formula, space group, method, surface energy [J/m²]
hexagonal Ca₆Pb₆IBr₂ (0001) surface, #187, ML-DFT-r2SCAN, 0.16